Ru3IrHgSb9Te3 [R3, rhombohedral]; ML-r2SCAN+rVV10 (remark: without LO-TO splitting); maximum zone-center phonon frequency (no LO-TO splitting) 233 1/cm
Si10As39Te17Se34 glass; ML-DFT-HSE06 (remark: a learned potential made the glass); predicted gap without tail states 1.95 eV
crystalline Hf3ZrC4 on amorphous HfSiO4; ML-DFT-r2SCAN (remark: a learned potential made the glass; this method failed a lab check); effective workfunction Φ_eff 4.79 eV
Ba2CuO2Se (103) surface [P4/mmm, tetragonal]; ML-DFT-r2SCAN; work function Φ 3.62 eV
AgBiSeS [P63mc, hexagonal]; ML-r2SCAN+rVV10; shear elastic modulus 16.4 GPa
LaFe2Ge2 (105) surface [I4/mmm, tetragonal]; ML-DFT-r2SCAN; γ_surf 1.24 J/m2
Ba4P2O [I4/mmm]; ML-DFT-HSE06; optical permittivity ε_opt 6.88
SrPtO3 [Pnma, orthorhombic]; ML-DFT-r2SCAN; electron band mass 2.14 m_e